ML-r2SCAN predicts that CsIr2As2 (space group I4/mmm) has a predicted VBM–CBM gap of 0.0 eV.